CuBaSeF (space group P4/nmm, tetragonal), Cr_Cu defect | ML-r2SCAN with HSE06 band edges (remark: further charges may be stable) | (0/-) charge transition level above the VBM: 1.94 eV
ZrS (space group P-6m2), (0001) surface | ML-r2SCAN | electron work function: 4.98 eV